Estimates from a network trained on simulations for real and hypothetical materials (not first-principles results)

Crystal	Functional	Remark	Work per unit area to separate the interface into two free surfaces [J m-2]
orthorhombic AgCu2PS4(010) covered by face-centered cubic Pt(100)	ML-r2SCAN+rVV10	this method failed a lab check	1.92
t-HfO2(101) covered by tetragonal InGaSb2(100) [zincblende (110)]	ML-r2SCAN+rVV10	this method failed a lab check	0.50